Calculated results with some random noise added

At the approximate HSE06 level, Ca$_\text{Hf}$-H$_\text{i}$ in baddeleyite-type hafnium oxide (remark: the host may rearrange around Ca_Hf(0)) shows a binding energy E$_{b}$ (neutral pair from neutral constituents, energy cost of separating the pair) of 5.28 eV.
According to approximate r2SCAN, zirconium hopping between interstitial positions in cuprite cuprous oxide (charge state +2) (remark: r2SCAN's barrier changed by -0.39 eV from the smaller supercell to the larger, so it may not be converged in the cell's size; In r2SCAN another form that isn't compact lies up to 0.2 eV below the one that the barrier counts from; The lowest form's or the saddle's largest moves, in the smaller cell and then in HSE06, add up to over 0.8 Å, so HSE06's value is less sure; At the highest saddle the closed shell isn't the lowest electronic state) has a migration energy (E$_{m}$) for three-dimensional transport of 0.31 eV.
According to approximate HSE06, As$_\text{Si}$-Ge$_\text{Si}$ in silicon has a binding energy E$_{b}$ (As$_\text{Si}^{+}$ + Ge$_\text{Si}^{0}$ -> (As$_\text{Si}$–Ge$_\text{Si}$)$^{+}$, energy cost of separating the pair) of 0.52 eV.
At the approximate HSE06 level, As on Si's site next to interstitial H in alpha-quartz SiO2 (P3221) shows a binding energy E$_{b}$ (As$_\text{Si}^{-}$ + H$_\text{i}^{+}$ -> (As$_\text{Si}$–H$_\text{i}$)$^{0}$, energy cost of separating the pair) of 3.38 eV.